Estimates, from a fitted model

Columns: ML-estimated formation enthalpy [eV/atom]; ML-estimated atomic volume [Å³/atom]
U₃Cr₅Fe₂O₂₄: -2.3, 14.56
ThPu₂: -0.16, 25.7
U₅Ta: -0.03, 20.9
Th₃Ni₂C₄: -0.53, 15.75
Th1.9Pt0.1AlH2.3: -0.58, 17.04